Estimates, from a fitted model

ML-estimated band gap [electronvolts]:
P-3m1 Ba3O2Se: 3.27
Cd2P4SiSn: 1.85
Zn0.25Cd0.75C4N6: 4.87
NaTiAsO5: 3.34
BaBiSO: 1.37
CoBiSCl2: 1.39
Na2Li10Ga4SiS14: 3.74
Ca0.96Cd0.04Ga2Se4: 2.79
Ge0.27Sn0.73S: 1.28
MoS0.3Se1.7: 1.61
CsGeS3: 2.93
Ba3Al2ZnGeSe9: 2.45
Nd2Ta2O7F2: 4.22
SrPrAgS3: 2.51
K3AsSe4: 2.10
Ni0.4Cu0.6N2O6: 2.99
Cu2C(NCl)2: 3.23
Cs2Hg0.7Ni0.3Se2H4O2: 2.12
BaCeCuSe3: 1.71
ScTlZn2Ga2S7: 2.71
Dy2TiSe5: 0.51
Cs2SiI5.29Cl0.71: 2.09
P63/m Eu3Te(ClO2)3: 2.64
Cu1.8Se0.95C0.05: 1.65
Sb2Pd3S8: 1.46
SnCu2PbSe4: 0.98
LaV0.96Te0.04I5O16: 3.32
NaYb(YS3)2: 1.93
ZrIn2Ag2S6: 1.57
NaLiZnHgAs2: 0.53
CaLaAgS3: 2.74
KSr2Nb3O10: 3.36